Machine-learning estimates, not calculations

Within ML-estimated r2SCAN+rVV10, the CsCl-type NdZn(110)/rock-salt KI(110) interface (remark: this method failed a lab check: work of separation) is found to have a work of separation of 0.53 J/m².

Within ML-estimated r2SCAN+rVV10, the orthorhombic PtF4(010)/hexagonal WS2(0001) interface is found to have a work of separation of 0.5 J/m².

Within ML-estimated r2SCAN+rVV10, Fm-3m RbI(110) on I41/a CaMoO4(112) is found to have a work of separation of 0.51 J/m².

Within ML-estimated r2SCAN+rVV10, the MoSi2-type TaNi2(112)/fcc Al(100) interface is found to have a work of separation of 4.12 J/m².

a Ce(111)/NaTaO3(010) (orthorhombic perovskite type) stack was studied in ML-estimated r2SCAN+rVV10 (remark: this method failed a lab check: a work of adhesion's change between two substrates), where its work of separation equals 1.15 J/m².

the MAX-phase Ti2GaN(0001)/tetragonal CsAgO(101) interface was studied in ML-estimated r2SCAN+rVV10 (remark: this method failed a lab check: work of separation), where its work of separation equals 2.72 J/m².

I4/mcm TiSb2(101) on I4/mmm OsAl2(001) was studied in ML-estimated r2SCAN+rVV10 (remark: this method failed a lab check: work of separation), where its work of separation equals 1.86 J/m².

P-1 CaGe2O5(100) on P-3m1 Tm2O2S(0001) was studied in ML-estimated r2SCAN+rVV10, where its work of separation equals 1.03 J/m².

the monoclinic Cu2GeSe3(010)/perovskite YCrO3(001) interface was studied in ML-estimated r2SCAN+rVV10, where its work of separation equals 1.25 J/m².

Within ML-estimated r2SCAN+rVV10, P213 RuGe(100) on I-42m Ag2BaGeS4(001) is found to have a work of separation of 1.34 J/m².

Within ML-estimated r2SCAN+rVV10, R-3 La4Ti3O12(10-14) on R-3m NaTmS2(10-14) is found to have a work of separation of 0.89 J/m².

the cubic MgAg(100)/hexagonal MoC(10-10) interface was studied in ML-estimated r2SCAN+rVV10, where its work of separation equals 2.87 J/m².